Estimated by a model fitted to DFT

Rh (111)/Sn-terminated SrSnO3 (010) (orthorhombic perovskite type) interface / surrogate r2SCAN+rVV10 (remark: this method failed a lab check: a work of adhesion's change between two substrates) / work of interfacial separation per unit area: 2.18 J/m²
orthorhombic V6Si5 (011) on β-ThCl4 (100) / surrogate r2SCAN+rVV10 (remark: this method failed a lab check: work of separation) / interface separation energy: 0.61 J/m²
hexagonal YB2 (11-20) on orthorhombic Ir3Si4 (100) / surrogate r2SCAN+rVV10 / interface separation energy: 3.71 J/m²
I41/amd WB(001) on I4/mmm Ba4As2O(001) / surrogate r2SCAN+rVV10 (remark: this method failed a lab check: work of separation) / interface separation energy: 0.96 J/m²